Estimated by a model fitted to DFT

Compound  Method  Work of separation [J/m²]
ZrH2(101)/Ni(110) interface  estimated r²SCAN+rVV10  3.36